Values estimated by a neural network for possibly hypothetical materials

According to ML-r²SCAN with HSE06 band edges, Zr3In on c-BN(110) (remark: this method failed a lab check) has a Schottky barrier to the conduction band of 3.2 eV. According to ML-r²SCAN with HSE06 band edges, the V3Rh/CdS(0001) metal-semiconductor junction (remark: this method failed a lab check) has a Schottky barrier to the conduction band of -0.2 eV. According to ML-r²SCAN with HSE06 band edges, HfNi2Si2 on O-terminated diamond(001) (remark: this method failed a lab check) has a Schottky barrier to the conduction band of 3.0 eV. At the ML-r²SCAN with HSE06 band edges level, the Sc5Si3/AlN(000-1) metal-semiconductor junction (remark: this method failed a lab check) shows a Schottky barrier to the conduction band of 2.4 eV. According to ML-r²SCAN with HSE06 band edges, the VN/GaN(000-1) metal-semiconductor junction (remark: this method failed a lab check) has a Schottky barrier to the conduction band of 0.9 eV. According to ML-r²SCAN with HSE06 band edges, the Sn/diamond(100) metal-semiconductor junction (remark: this method failed a lab check) has a Schottky barrier to the conduction band of 4.5 eV. According to ML-r²SCAN with HSE06 band edges, FeB4 on AlP(001) (remark: this method failed a lab check) has a Schottky barrier to the conduction band of 0.6 eV. According to ML-r²SCAN with HSE06 band edges, the IrO2/ZnO(0001) metal-semiconductor junction (remark: this method failed a lab check) has a Schottky barrier to the conduction band of 1.2 eV.